Estimates for ideal, clean interfaces

Pbam Ru5Si3(010) on P4/mbm Nb3B2(100) by ML-estimated r2SCAN+rVV10 -> work of separation 4.72 J/m²
LuVO4 (100) [I41/amd] with a BaMg2Sb2 (10-11) [P-3m1] overlayer by ML-estimated r2SCAN+rVV10 -> work of separation 0.59 J/m²
MgF2 (100) [P42/mnm] with a PtS (101) [P42/mmc] overlayer by ML-estimated r2SCAN+rVV10 -> work of separation 0.48 J/m²
ZrO2 (101) [P42/nmc] with a HoTl (110) [Pm-3m] overlayer by ML-estimated r2SCAN+rVV10 (remark: this method failed a lab check: work of separation) -> work of separation 1.49 J/m²
MoGe2 (001) [Pnma] with a BaNb4O6 (100) [P4/mmm] overlayer by ML-estimated r2SCAN+rVV10 -> work of separation 2.97 J/m²
NaCl (110) [Fm-3m] with a NdCd (111) [Pm-3m] overlayer by ML-estimated r2SCAN+rVV10 (remark: this method failed a lab check: work of separation) -> work of separation 0.61 J/m²
SrNbO3 (010) [Pnma] with a SrMg (110) [Pm-3m] overlayer by ML-estimated r2SCAN+rVV10 -> work of separation 1.38 J/m²
I4/mmm WSi2(110) on I4/mmm BaO2(001) by ML-estimated r2SCAN+rVV10 (remark: this method failed a lab check: work of separation) -> work of separation 2.26 J/m²